# Predictions of a model fitted to DFT for real and hypothetical materials (not simulated directly)

ML-r2SCAN+U run on tetragonal Sr3FeRhO7 in I4mm finished: lowest free-carrier plasma energy = 0.05 eV
ML-r2SCAN+U run on YCrTeO6 in P-31c finished: in-plane electron effective mass m*ab = 1.02 mₑ